Estimates from a network trained on simulations for materials that may not exist (not first-principles results)

| Crystal | Theory | Remark | Electron barrier [eV] |
|---|---|---|---|
| Zr$_{2}$Ni/AlGaAs$_{2}$ (110) interface | ML-r²SCAN with HSE06 band edges | this method failed a lab check | 0.72 |